A fitted model's guesses for possibly hypothetical materials

ML-r2SCAN+D3 run on a-AsSe (atomic ratio As:Se = 45:55) (remark: a learned potential made the glass) finished: estimated gap without tail states = 1.7 eV
ML-r²SCAN run on Sc4SnTe3 [P63/mmc] finished: shear modulus = 39 GPa
ML-r²SCAN run on TaF3 [P63/mmc] finished: formation energy = -3.0 eV/atom
ML-r2SCAN and PBEsol+U run on CuBeGaSe3 [R3] finished: electronic permittivity = 9
ML-r2SCAN+U run on Hf2Al9V3Pb4O27 [P63] finished: estimated band gap = 1.5 eV
ML-HSE run on In2SnSe [I-42d], Se antisite on the In site (SeIn) (remark: further charges may be stable) finished: transition level above valence band (+1/0) = 0.1 eV
ML-r²SCAN run on Te4Ru3W3Se8 [Cm] finished: electronic permittivity by r2SCAN = 13
ML-r²SCAN run on CaRhRuO6 [Pmm2] finished: electronic permittivity by r2SCAN = 17
ML-HSEsol run on Mg3Si2GeP6 [P-1] finished: formation energy = -0.4 eV/atom
an ML model of a dielectric-dependent hybrid + spin-orbit coupling run on β-AlIn0.25Ga0.75O3–β-Ga2O3 heterointerface, (010) orientation, at the in-plane lattice constant of β-Al1.25Ga0.75O3 (remark: this method failed a lab check) finished: hole barrier from the first layer into the second = 0.0 eV
ML-HSE run on Li2MnTiO4 [Imma] finished: estimated band gap = 1.8 eV
ML-r²SCAN run on TaPd3 on AlAs(110) finished: interface energy = 0.6 J/m²
ML-r2SCAN+rVV10 run on a-PbTeSe (atomic ratio Pb:Te:Se = 14:8:78) (remark: a learned potential made the glass) finished: density = 5.1 g/cm³
ML-RPBE run on ErAuAl [Pnma], (210) surface finished: adsorption energy of H by RPBE = -0.4 eV
ML-PBEsol + spin-orbit coupling run on BaSn [Cmcm] finished: resistivity at 300 K = 64 μΩ cm
ML-r2SCAN+rVV10 with HSE06 band edges run on Fm-3m CaF2(111) on R-3m Bi2Se3(0001) finished: valence offset (film less substrate) = -3.8 eV